Surrogate-model predictions

At the ML-predicted HSE level, Mg$_{\mathrm{i}}$ migration in HfO$_{2}$ (hafnia) (space group Pca2$_{1}$) (polar orthorhombic, neutral charge state) shows a migration barrier of 1.74 eV.